V$_{2}$B$_{3}$ on top of AlP(001) by ML-r²SCAN with HSE06 band edges (remark: this method failed a lab check) -> E$_{c}$ − E$_{F}$ at the interface 0.70 eV
ScSe on top of GaSb(110) by ML-r²SCAN with HSE06 band edges (remark: this method failed a lab check) -> E$_{c}$ − E$_{F}$ at the interface 0.54 eV
Zr$_{3}$Si$_{2}$ on top of 3C-SiC(110) by ML-r²SCAN with HSE06 band edges (remark: this method failed a lab check) -> E$_{c}$ − E$_{F}$ at the interface 0.50 eV
PtSn2 on GaN(000-1) by ML-r²SCAN with HSE06 band edges (remark: this method failed a lab check) -> E$_{c}$ − E$_{F}$ at the interface 1.56 eV
NbS on top of GaN(000$\bar{1}$) by ML-r²SCAN with HSE06 band edges (remark: this method failed a lab check) -> E$_{c}$ − E$_{F}$ at the interface 1.00 eV
Mo2C on Ge(001) by ML-r²SCAN with HSE06 band edges (remark: this method failed a lab check) -> E$_{c}$ − E$_{F}$ at the interface 0.57 eV
Au$_{3}$In on top of Ga$_{2}$AsP(110) by ML-r²SCAN with HSE06 band edges (remark: this method failed a lab check) -> E$_{c}$ − E$_{F}$ at the interface 1.32 eV
Nb$_{3}$In on top of Si(001), with S segregated at the interface by ML-r²SCAN with HSE06 band edges (remark: this method failed a lab check) -> E$_{c}$ − E$_{F}$ at the interface 0.34 eV
ZrNi on top of AlN(0001) by ML-r²SCAN with HSE06 band edges (remark: this method failed a lab check) -> E$_{c}$ − E$_{F}$ at the interface 2.77 eV
YIr$_{2}$ on top of InP(110) by ML-r²SCAN with HSE06 band edges (remark: this method failed a lab check) -> E$_{c}$ − E$_{F}$ at the interface 0.20 eV
V4As3 on AlGaN2(000-1) by ML-r²SCAN with HSE06 band edges (remark: this method failed a lab check) -> E$_{c}$ − E$_{F}$ at the interface 1.95 eV
HfAl$_{3}$ on top of InAlAs$_{2}$(110) by ML-r²SCAN with HSE06 band edges (remark: this method failed a lab check) -> E$_{c}$ − E$_{F}$ at the interface 0.42 eV
PdTe on AlSb(001) by ML-r²SCAN with HSE06 band edges (remark: this method failed a lab check) -> E$_{c}$ − E$_{F}$ at the interface 1.09 eV
TaSn2 on CdZnTe2(001) by ML-r²SCAN with HSE06 band edges (remark: this method failed a lab check) -> E$_{c}$ − E$_{F}$ at the interface 0.79 eV
HfPd3 on β-Ga2O3(001) by ML-r²SCAN with HSE06 band edges (remark: this method failed a lab check) -> E$_{c}$ − E$_{F}$ at the interface 0.32 eV
ZrIr$_{3}$ on top of diamond(111) by ML-r²SCAN with HSE06 band edges (remark: this method failed a lab check) -> E$_{c}$ − E$_{F}$ at the interface 4.22 eV
Nb$_{3}$Se$_{4}$ on top of F-terminated diamond(110) by ML-r²SCAN with HSE06 band edges (remark: this method failed a lab check) -> E$_{c}$ − E$_{F}$ at the interface 0.76 eV
AuGa on c-BN(001) by ML-r²SCAN with HSE06 band edges (remark: this method failed a lab check) -> E$_{c}$ − E$_{F}$ at the interface 3.16 eV
ErH2/GaN(10-10) interface by ML-r²SCAN with HSE06 band edges (remark: this method failed a lab check; 4f levels left out) -> E$_{c}$ − E$_{F}$ at the interface 0.73 eV
MoIr on top of BeTe(110) by ML-r²SCAN with HSE06 band edges (remark: this method failed a lab check) -> E$_{c}$ − E$_{F}$ at the interface 1.65 eV
ScIr on top of GaP(001) by ML-r²SCAN with HSE06 band edges (remark: this method failed a lab check) -> E$_{c}$ − E$_{F}$ at the interface 0.90 eV
VNi$_{2}$Ga on top of SiGe(110) by ML-r²SCAN with HSE06 band edges (remark: this method failed a lab check) -> E$_{c}$ − E$_{F}$ at the interface 0.60 eV
Hf3Ge2 on 4H-SiC(0001) by ML-r²SCAN with HSE06 band edges (remark: this method failed a lab check) -> E$_{c}$ − E$_{F}$ at the interface 0.95 eV
IrGe on AlGaN2(0001) by ML-r²SCAN with HSE06 band edges (remark: this method failed a lab check) -> E$_{c}$ − E$_{F}$ at the interface 2.02 eV
TaIr on top of AlGaAs$_{2}$(001) by ML-r²SCAN with HSE06 band edges (remark: this method failed a lab check) -> E$_{c}$ − E$_{F}$ at the interface 0.83 eV
TaS$_{2}$ on top of c-BN(001) by ML-r²SCAN with HSE06 band edges (remark: this method failed a lab check) -> E$_{c}$ − E$_{F}$ at the interface 3.45 eV
Cd on AlGaN2(0001) by ML-r²SCAN with HSE06 band edges (remark: this method failed a lab check) -> E$_{c}$ − E$_{F}$ at the interface 1.44 eV
TaRu on top of InAs(110) by ML-r²SCAN with HSE06 band edges (remark: this method failed a lab check) -> E$_{c}$ − E$_{F}$ at the interface -0.44 eV
ScGa2 on 3C-SiC(001) by ML-r²SCAN with HSE06 band edges (remark: this method failed a lab check) -> E$_{c}$ − E$_{F}$ at the interface 0.34 eV
Zr3Cu4Si2 on 4H-SiC(000-1) by ML-r²SCAN with HSE06 band edges (remark: this method failed a lab check) -> E$_{c}$ − E$_{F}$ at the interface 0.87 eV
PtSn on CdS(0001) by ML-r²SCAN with HSE06 band edges (remark: this method failed a lab check) -> E$_{c}$ − E$_{F}$ at the interface 0.35 eV
Ni on top of Ge(110) by ML-r²SCAN with HSE06 band edges (remark: this method failed a lab check) -> E$_{c}$ − E$_{F}$ at the interface 0.57 eV